1. tin diselenide (0001) [P-3m1] with a Zr3Te (110) [I-4] overlayer: ML-r²SCAN+rVV10 with HSE06 band edges (remark: this method failed a lab check) Schottky barrier Φn 0.2 eV
2. P-6m2 WC(10-10) on Fm-3m KCl(100): ML-r²SCAN+rVV10 with HSE06 band edges (remark: this method failed a lab check) Schottky barrier Φn 4.5 eV
3. praseodymium(III) oxide (110) [Ia-3] with a MgCu2 (111) [Fd-3m] overlayer: ML-r²SCAN+rVV10 with HSE06 band edges (remark: this method failed a lab check; 4f levels left out) Schottky barrier Φn 1.2 eV
4. P21/m MoTe2(001) on Pmn21 AgCu2PS4(010): ML-r²SCAN+rVV10 with HSE06 band edges (remark: this method failed a lab check) Schottky barrier Φn 1.5 eV
5. P-6m2 WN(10-10) on P63mc AlN(0001)A, fit 2: ML-r²SCAN+rVV10 with HSE06 band edges (remark: this method failed a lab check) Schottky barrier Φn 2.6 eV
6. Pmmn Cu3Sn(100) on Pm-3m Ca3BiN(110): ML-r²SCAN+rVV10 with HSE06 band edges (remark: this method failed a lab check) Schottky barrier Φn 1.0 eV
7. P21/m MoTe2(001) on C2/c Ta2O5(110), fit 2: ML-r²SCAN+rVV10 with HSE06 band edges (remark: this method failed a lab check) Schottky barrier Φn 2.7 eV
8. strontium hydride bromide (001) [P4/nmm] with a titanium trialuminide (112) [I4/mmm] overlayer: ML-r²SCAN+rVV10 with HSE06 band edges (remark: this method failed a lab check) Schottky barrier Φn 1.6 eV
9. I41md TaP(001) on I-42d SiO2(001): ML-r²SCAN+rVV10 with HSE06 band edges (remark: this method failed a lab check) Schottky barrier Φn 2.9 eV
10. rubidium germanium iodide (100) [Pm-3m] with a Ti2AlN (0001) [P6_3/mmc] overlayer: ML-r²SCAN+rVV10 with HSE06 band edges (remark: this method failed a lab check) Schottky barrier Φn 0.7 eV
11. Fd-3m SrPd2(111) on P-43m Cu3NbS4(110): ML-r²SCAN+rVV10 with HSE06 band edges (remark: this method failed a lab check) Schottky barrier Φn 0.7 eV
12. neodymium phosphate (010) [P2_1/c] with a copper (100) [Fm-3m] overlayer: ML-r²SCAN+rVV10 with HSE06 band edges (remark: this method failed a lab check; 4f levels left out) Schottky barrier Φn 3.2 eV
13. zinc diarsenide (100) [P2_1/c] with a Hf3Te2 (001) [I4/mmm] overlayer: ML-r²SCAN+rVV10 with HSE06 band edges (remark: this method failed a lab check) Schottky barrier Φn 0.6 eV
14. P-3m1 HfTe2(0001) on P4/nmm BiOCl(001): ML-r²SCAN+rVV10 with HSE06 band edges (remark: this method failed a lab check) Schottky barrier Φn 0.2 eV
15. molybdenum disulfide (0001) [R3m] with an iridium oxide (100) [P4_2/mnm] overlayer: ML-r²SCAN+rVV10 with HSE06 band edges (remark: this method failed a lab check) Schottky barrier Φn 1.1 eV
16. P6/mmm BaAg5(0001) on R-3m B(10-11): ML-r²SCAN+rVV10 with HSE06 band edges (remark: this method failed a lab check) Schottky barrier Φn 1.7 eV